| crystal | space group | case | method | remark | result |
|---|---|---|---|---|---|
| junction between β-(Al0.75In0.25)2O3 and β-AlGaO3, coherently strained to (−201)-oriented β-In0.25Ga1.75O3 | - | - | an ML model of a dielectric-dependent hybrid + SOC | this method failed a lab check | band offset VBM(first layer) − VBM(second layer) 0.01 eV |
| Na2CaSnS4 | C2 | - | ML-r²SCAN+rVV10 | - | static dielectric constant κ 10.1 |
| lanthanum magnesium oxide (La4Mg3O12) | R-3 | - | ML-HSE06 | - | estimated energy band gap 4.12 eV |
| Si0.15625Ge0.84375/Si0.8125Ge0.1875 on Si0.4375Ge0.5625(001) | - | - | ML-HSE06 + SOC | this method failed a lab check | band offset VBM(first layer) − VBM(second layer) 0.51 eV |
| amorphous Al70Co30 oxide | - | - | ML-r²SCAN+rVV10 | a learned potential made the glass | volumetric mass density 3.80 g/cm3 |
| Zr5Pb3 on In2AsP(001) | - | - | ML-r²SCAN | - | γ_int -0.70 J/m^2 |
| Hg2TeI2 | P-1 | - | ML-r²SCAN+rVV10 | - | estimated energy band gap 1.68 eV |
| Ca3(OH)2F4 | Pmn21 | - | ML-r²SCAN | - | effective mass of electrons 0.60 m_0 |
| U4ZnGe6Os7Rh2 | P1 | - | ML-r²SCAN | - | formation enthalpy -0.37 eV/atom |
| ScTiS3 | C2/m | (31-1) surface | an ML model of the study of adsorption in HSE06 (starting from r²SCAN's structures) | - | HSE06 adsorption energy of O 0.23 eV |
| Sr2CdTeO6 | R3m | (11-26) surface, from the bulk band edges | ML-HSE06 | - | VBM depth below vacuum 5.97 eV |
| junction between β-Al0.75In0.5Ga0.75O3 and β-(Al0.75Ga0.25)2O3, coherently strained to (010)-oriented β-Al0.25In0.5Ga1.25O3 | - | - | an ML model of a dielectric-dependent hybrid + SOC | this method failed a lab check | band offset CBM(second layer) − CBM(first layer) 1.24 eV |
| magnesium cadmium selenide (MgCd2Se3) | Cc | - | ML-HSE06+D3 | without LO-TO splitting | top zone-centre optical mode 293 1/cm |
| amorphous Ga–As–Se (35 at.% Ga, 20 at.% As and 45 at.% Se) | - | - | ML-HSE06 | a learned potential made the glass | estimated gap without tail states 2.31 eV |
| gadolinium molybdenum oxide (GdMoO5) | P21/c | (10-2) face | an ML model of the study of adsorption in HSE06+D4 (starting from r²SCAN's structures) | - | energy of adsorption of H2O from the D4-corrected HSE06 hybrid functional -1.13 eV |
| MnIn2Te2O2 | I-4 | - | ML-r²SCAN+rVV10 | - | directionally averaged lattice thermal conductivity κ_l at 300 K for a monoisotopic composition (Peierls–Boltzmann equation, r2SCAN) 3.5 W/mK |
| MoAl5 on c-BN(110) | - | - | ML-r²SCAN with HSE06 band edges | this method failed a lab check | n-type Schottky barrier height 2.66 eV |
| terbium lutetium oxide (TbLuO3) | Pnma | - | ML-r²SCAN+rVV10 | - | effective mass of electrons 0.75 m_0 |
| Sr2ZnSbO6 | R-3 | - | ML-r²SCAN | - | estimated energy band gap 0.00 eV |
| amorphous Ti41Zr33Ni26 | - | - | ML-r²SCAN | a learned potential made the glass | per-atom formation energy -0.11 eV/atom |
| SrZr0.75Sn0.25O3/CaZrO3 on PrScO3(001) | - | - | an ML model of a dielectric-dependent hybrid + SOC | this method failed a lab check | band offset CBM(second layer) − CBM(first layer) -0.09 eV |
| NaLa4CuO8 | Cmmm | (131) surface, from the bulk band edges | ML-r²SCAN | - | VBM depth below vacuum 5.47 eV |
| cesium chromium oxide (Cs2Cr2O7) | P-1 | - | ML-r²SCAN | - | valence-band hole effective mass 26.7 m_0 |
| amorphous SiO2/HfO2 with an oxide layer of 50% In and 50% Sc, at 3.6×10¹⁴ cations/cm² | - | - | ML-r²SCAN | a learned potential made the glass; this method failed a lab check; the HfO2 is largely crystalline | shift in threshold voltage -0.121 V |
| HoSiSbTe3Se2 | P1 | - | ML-r²SCAN and r²SCAN+rVV10 | - | static dielectric constant κ 19.2 |
| BaTe3(100) (P-421m)/B6As(0001) (R-3m) heterojunction | - | - | ML-r²SCAN+rVV10 with HSE06 band edges | - | band offset VBM(film) − VBM(substrate) 1.48 eV |
| amorphous Ge–Sb–B–S (18 at.% Ge, 43 at.% Sb, 29 at.% B and 10 at.% S) | - | - | ML-r²SCAN+rVV10 | a learned potential made the glass | Young modulus 55 GPa |
| La2Sm3Al2AgAu2 | P63/mmc | - | ML-r²SCAN | - | shear modulus of elasticity 22.8 GPa |
| junction between LaScO3 and KSbO3, coherently strained to (001)-oriented Ba0.5Ca0.5SnO3 | - | - | an ML model of a dielectric-dependent hybrid + SOC | this method failed a lab check | band offset VBM(first layer) − VBM(second layer) 0.25 eV |
| Dy2AlRhO6 | Pmc21 | (011) surface | ML-r²SCAN | 4f levels left out | VBM depth below vacuum 4.44 eV |
| Pm-3m ScF3(110) on I4/mmm Ba2ZnN2(101) | - | - | ML-r²SCAN+rVV10 with HSE06 band edges | - | band offset VBM(film) − VBM(substrate) -6.96 eV |
| Nb4Zn2Ga9CuPt | F-43m | - | ML-r²SCAN | - | estimated energy band gap 0.00 eV |